# Learned estimates of DFT results

Calculations on cubic pyrochlore Ca2Ta2O7(110) deposited on tetragonal Cu2HgSiTe4(001) with ML-r²SCAN+rVV10 (remark: this method failed a lab check) yield an interfacial work of separation of 0.49 J/m2.
With ML-DFT (r2SCAN), we obtain for the (301) tetragonal Ti3B2 surface in P4/mbm a work function φ of 3.69 eV.
Calculations on tetragonal Cs2CaP2S7 in P4/nbm with ML-r²SCAN+rVV10 (remark: without LO-TO splitting) yield a top zone-centre optical mode of 630 cm-1.
With ML-r²SCAN+rVV10 with HSE06 band edges, we obtain for hexagonal Ti2GaC(0001)/rhombohedral Bi2Se3(0001) (remark: this method failed a lab check) an n-SBH of -0.60 eV.
Calculations on orthorhombic CoNiRhPt in Cmcm with ML-DFT (r2SCAN) yield an estimated band gap Eg of 0.00 eV.
Calculations on Pnma GeSe(001) on Cmc21 SrBi2Ta2O9(100) with ML-r²SCAN+rVV10 with HSE06 band edges yield a valence band offset (GeSe relative to SrBi2Ta2O9) of 2.89 eV.
Calculations on the (110) tetragonal TiRh surface in P4/mmm with ML-RPBE yield an adsorption energy of atomic sulfur at the GGA-RPBE level of -2.60 eV.
With ML-r²SCAN+rVV10, we obtain for monolayer SnS2 supported on Al(100) an ideal work of separation (unrelaxed) of 7.55 J/m2.